Approximate values from a learned model:

According to ML-r²SCAN, Zr3Sc4Zn3Co3Ru2 (P4mm) has a spectral position of the reflectivity minimum of 505 nm. At the ML-r²SCAN level, Y2Co3 (Immm) shows a spectral position of the reflectivity minimum of 522 nm. According to ML-r²SCAN, Sr2PdIn12 (P4/mmm) has a spectral position of the reflectivity minimum of 665 nm. At the ML-r²SCAN level, Li2Zr2Sn2Rh2Se9 (I4mm) shows a spectral position of the reflectivity minimum of 517 nm. According to ML-r²SCAN, Ta2Pt2Rh (P4/mbm) has a spectral position of the reflectivity minimum of 557 nm. According to ML-r²SCAN, Sr2Y2Ga2Si8Ge7 (Pbam) has a spectral position of the reflectivity minimum of 542 nm. According to ML-r²SCAN, YAg2Cr (P6_3/mmc) has a spectral position of the reflectivity minimum of 468 nm. At the ML-r²SCAN level, SrCuMnSe3 (P2_1/m) shows a spectral position of the reflectivity minimum of 630 nm. At the ML-r²SCAN level, Sr2La2Ni8Pd5Pb3 (P3m1) shows a spectral position of the reflectivity minimum of 513 nm. At the ML-r²SCAN level, La4CoZn3 (P-1) shows a spectral position of the reflectivity minimum of 526 nm. At the ML-r²SCAN level, Ba2Ni3GaCu4 (P-4m2) shows a spectral position of the reflectivity minimum of 480 nm. According to ML-r²SCAN, Li2MgLuO4 (P2/m) has a spectral position of the reflectivity minimum of 535 nm.